Neural-network predictions for known or invented materials

Compound & Space group & System & Method & Remark & Result \\
\hline
a-Zr$_{0.74}$Hf$_{0.26}$O$_{1.61}$N$_{0.26}$ & - & - & ML-r²SCAN+rVV10 & a learned potential made the glass & energy of formation -3.4 eV per atom \\
Ti$_2$CoBiSr$_2$O$_9$ & P$\bar{3}$m1, #164 & - & ML-r²SCAN+rVV10 & without LO-TO splitting & top zone-centre optical mode 806 cm-1 \\
TiMo2Si & P42/mmc & neutral Si vacancy, Si-rich & ML-DFT (r2SCAN) & - & formation energy E$_f$ 4.2 eV \\
amorphous SiO2/HfO2 with an oxide layer of 50% Sn and 50% Sr & - & - & ML-DFT (r2SCAN) & a learned potential made the glass; this method failed a lab check; the HfO2 is largely crystalline & threshold voltage shift -0.63 V \\
magnesium aluminum selenide (Mg$_2$Al$_2$Se$_5$) & C2, #5 & - & ML-r²SCAN+rVV10 & - & bulk modulus 39 GPa \\
Bi2CuSbS5 & Cmc21 & Eu on Bi's site & ML-hybrid DFT (HSE06) & further charges may be stable & (0/−) charge transition level above the VBM 0.3 eV \\
Zn0.3125Cd0.6875S/AlP on GaAs(001) & - & - & ML-HSE06 with spin–orbit coupling & this method failed a lab check & E$_c$(AlP) - E$_c$(Zn$_{0.3125}$Cd$_{0.6875}$S) 0.3 eV \\
NaSb$_{0.5}$Ta$_{0.5}$O$_3$/LaGaO$_3$ heterostructure, coherently strained to (001)-oriented KNbO$_3$ & - & - & an ML model of a dielectric-dependent hybrid with spin–orbit coupling & this method failed a lab check & E$_c$(LaGaO$_3$) - E$_c$(NaTa$_{0.5}$Sb$_{0.5}$O$_3$) 1.1 eV \\